# Neural-network predictions for materials that may not exist (not calculations)

compound	symmetry	system	theory	remark	result
Zn0.625Cd0.375Te/Cd0.3125Mg0.6875Se heterostructure, strained to GaSb (110)	-	-	ML-HSE06+SOC	this method failed a lab check	conduction band offset (Cd0.3125Mg0.6875Se relative to Zn0.625Cd0.375Te) -0.52 eV
amorphous W52Si42B6	-	-	ML-r2SCAN meta-GGA	a learned potential made the glass; the modulus is about 15% above a fully relaxed glass's	Young modulus 218 GPa
ZnTi	Fd-3m, #227	(1 1 1)-oriented surface	an ML model of the study of adsorption in HSE06 (starting from r²SCAN+rVV10's structures)	-	ΔE_O* (HSE06) -2.66 eV
Al3InN4	I-42m, #121	(1 0 1)-oriented surface	ML-r2SCAN meta-GGA	-	surface energy γ 2.67 J/m2
HgPN2	Pna2_1, #33	(0 1 0)-oriented surface	an ML model of the study of adsorption in HSE06+D4 (starting from r²SCAN's structures)	-	ΔE_F* (HSE06+D4) 0.28 eV
Al2Ni4Co	R-3m, #166	-	ML-r2SCAN meta-GGA	-	formation energy -0.36 eV atom⁻¹
Ti3IrCa4O12	I4_1/a, #88	-	ML-HSE06 hybrid DFT	-	estimated band gap 1.35 eV
TaCa2Na3O6	Fddd, #70	(1 1 1)-oriented surface	ML-RPBE	-	DFT-RPBE CO adsorption energy -0.70 eV